Surrogate-model predictions

surrogate HSE06 predicts that P on the Si site next to interstitial Mn in 4H-SiC (remark: shallow levels aren't counted) has a position of the +2/+1 level above the VBM of 1.48 eV.
estimated HSE06 predicts that a complex of an Al atom occupying a Cu site and As in place of one O atom in Cu2O (Pn-3m) (remark: shallow levels aren't counted) has a ε(0/-1) above the valence band maximum of 1.98 eV.
ML-estimated HSE06 predicts that the nearest-neighbour configuration of one Ti atom in place of a host Hf atom and Sr occupying one Hf site in Hf0.5Zr0.5O2 in hafnia's polar orthorhombic form, with Hf and Zr in alternate (001) planes (remark: shallow levels aren't counted) has a transition level above valence band (-3/-4) of 5.45 eV.
ML-predicted HSE06 gives interstitial lithium beside silver at a gallium site in cubic GaAs (remark: shallow levels aren't counted) a position of the 0/-1 level above the VBM of 0.23 eV.
ML-HSE06 gives a nearest-neighbor pair of a Na atom at an interstitial site and a Mn interstitial in silicon (remark: shallow levels aren't counted) a transition level above valence band (+1/0) of 1.06 eV.
ML-estimated HSE06 predicts that the first-neighbour pair formed by one Li atom in place of a host Si atom and B occupying one Si site in β-Si3N4 (P63/m) (remark: shallow levels aren't counted) has a transition level above valence band (-2/-3) of 2.47 eV.
surrogate HSE06 predicts that the first-neighbour pair formed by the Ti-on-Zn substitution and Na occupying one Zn site in zinc-blende ZnSe (remark: shallow levels aren't counted) has an energy of the +1/0 transition above the valence band top of 1.37 eV.
estimated HSE06 gives the Lu_Hf substitutional defect next to one O atom in an interstitial position in monoclinic HfO2 (P21/c) (remark: shallow levels aren't counted) a transition level above valence band (+1/0) of 1.19 eV.
ML-predicted HSE06 gives a complex of Ni replacing a Ce atom and interstitial Li in fluorite CeO2 (remark: shallow levels aren't counted) a +1/0 level, VBM-referenced of 1.2 eV.
estimated HSE06 predicts that P on Ge's site next to Zr on Ge's site in quartz-type GeO2 (remark: shallow levels aren't counted) has a position of the +1/-1 level above the VBM of 4.97 eV.
estimated HSE06 gives the nearest-neighbour pair of a single Sr atom replacing Al and the Ni_i defect in α-Al2O3 (remark: shallow levels aren't counted) a transition level above valence band (+1/0) of 3.38 eV.
ML-estimated HSE06 predicts that one Hf atom in place of a host Ga atom next to F at an interstitial site in wurtzite GaN (P63mc) (remark: shallow levels aren't counted) has a transition level above valence band (+2/+1) of 0.21 eV.